Estimated by a model fitted to DFT

* I4/m Zr5Te4(100) on Fd-3m MgSc2S4(110): ML-estimated r2SCAN+rVV10 (remark: this method failed a lab check: work of separation) ideal work of separation (W_sep) 0.72 J m⁻²
* C2/c Ta6S(100) on P63/mmc Ti2InN(0001): ML-estimated r2SCAN+rVV10 ideal work of separation (W_sep) 4.02 J m⁻²
* Cu(111) grown on Be(10-11): ML-estimated r2SCAN+rVV10 ideal work of separation (W_sep) 3.8 J m⁻²
* CaMg2As2(10-11) grown on Ag2BaS2(10-11): ML-estimated r2SCAN+rVV10 ideal work of separation (W_sep) 1.17 J m⁻²
* YGe3(021) grown on MgMoN2(10-12): ML-estimated r2SCAN+rVV10 (remark: this method failed a lab check: work of separation) ideal work of separation (W_sep) 1.78 J m⁻²
* Hf(10-10) grown on NiTiO3(10-11): ML-estimated r2SCAN+rVV10 (remark: this method failed a lab check: work of separation) ideal work of separation (W_sep) 2.65 J m⁻²
* LaCu2(10-10) grown on SrUO4(01-12): ML-estimated r2SCAN+rVV10 (remark: this method failed a lab check: work of separation) ideal work of separation (W_sep) 2.06 J m⁻²
* Tl(0001) grown on CoSn2(101): ML-estimated r2SCAN+rVV10 ideal work of separation (W_sep) 1.06 J m⁻²
* NaInSe2(10-14) grown on PtP2(100): ML-estimated r2SCAN+rVV10 ideal work of separation (W_sep) 0.96 J m⁻²
* BaMoO3(100) grown on MnAs(10-10): ML-estimated r2SCAN+rVV10 ideal work of separation (W_sep) 1.09 J m⁻²
* α-W(111) grown on MgAu(111): ML-estimated r2SCAN+rVV10 ideal work of separation (W_sep) 3.83 J m⁻²
* Zn2PN3(100) grown on BaBr2(001): ML-estimated r2SCAN+rVV10 ideal work of separation (W_sep) 0.54 J m⁻²
* Au(111) grown on InBi(001): ML-estimated r2SCAN+rVV10 ideal work of separation (W_sep) 0.98 J m⁻²
* SrSn(010) grown on Y2C3(110): ML-estimated r2SCAN+rVV10 ideal work of separation (W_sep) 1.16 J m⁻²
* HoHg(100) grown on SiS2(110): ML-estimated r2SCAN+rVV10 (remark: this method failed a lab check: work of separation) ideal work of separation (W_sep) 2.25 J m⁻²
* NdB6(111) grown on Mg3Nb6O11(0001): ML-estimated r2SCAN+rVV10 (remark: this method failed a lab check: work of separation) ideal work of separation (W_sep) 1.47 J m⁻²
* R-3m Sb(01-15) on P63/mmc Ru(10-11): ML-estimated r2SCAN+rVV10 ideal work of separation (W_sep) 2.83 J m⁻²
* AlF3(0001) grown on hexagonal MoS2(0001): ML-estimated r2SCAN+rVV10 ideal work of separation (W_sep) 0.17 J m⁻²
* P42/mnm RuO2(101) on I-42d AgGaSe2(101): ML-estimated r2SCAN+rVV10 (remark: this method failed a lab check: work of separation) ideal work of separation (W_sep) 0.79 J m⁻²
* fcc Co(100) grown on CdTe(100): ML-estimated r2SCAN+rVV10 (remark: this method failed a lab check: work of separation) ideal work of separation (W_sep) 1.71 J m⁻²
* GeAsSe(001) grown on RbBr(100): ML-estimated r2SCAN+rVV10 ideal work of separation (W_sep) 0.22 J m⁻²
* I4/m Ti4O5(101) on F-43m GaP(111)A: ML-estimated r2SCAN+rVV10 (remark: this method failed a lab check: work of separation) ideal work of separation (W_sep) 2.67 J m⁻²
* YMg(100) grown on MgAg(110): ML-estimated r2SCAN+rVV10 ideal work of separation (W_sep) 1.93 J m⁻²
* TaN(10-10) (P-6m2) grown on AlInP2(001) [zincblende (100)]: ML-estimated r2SCAN+rVV10 (remark: this method failed a lab check: work of separation) ideal work of separation (W_sep) 0.68 J m⁻²